Machine-learning estimates, not calculations

Within ML-DFT-HSE06, In on Hf's site next to interstitial O in monoclinic HfO2 (P21/c) is found to have a binding energy (positive if they attract) (In_Hf(-1) + O_i(+1) → In_Hf–O_i(0)) of 0.57 eV.

Within estimated DFT-HSE06, In on Si's site next to P on Si's site in β-Si3N4 (P63/m) is found to have a binding energy (positive if they attract) (In_Si(-1) + P_Si(-3) → In_Si–P_Si(-4)) of -1.21 eV.